Estimates, from a fitted model

Columns: ML-estimated volume per atom [Å³]; ML-estimated thermal conductivity [W/(cm K)]
bismuth iron titanium oxide (BiFeTiO5) is 12.8 0.0243
VBPbO5 is 12.8 0.0221
cesium scandium sulfide (CsSc2S4) is 25 0.0168
Fe2H5Pd2C8O6 is 13.3 0.0379
CsPW2O8 is 15.6 0.0250
manganese iron boride (Mn2Fe14B) is 11.7 0.161
AsPb2IO7 (P2_1/c, #14) is 15.9 0.0088
potassium sodium vanadium nitride (K2NaV2N4) is 15.7 0.0337
PrCN2F is 12.9 0.0238
calcium phosphide (Ca3P) is 33 0.166
AlAsBr3C5H8 is 15.1 0.0165
As2HNO4 is 13.4 0.0177
ordered CoSn1.5Ge0.5 is 17.4 0.344
Cs2Ta3PSeO19 is 17.5 0.0128
scandium silver fluoride (Sc2Ag3F8) is 13.7 0.0124
aluminum beryllium potassium sulfide (Al4Be3K6S12) is 23 0.0167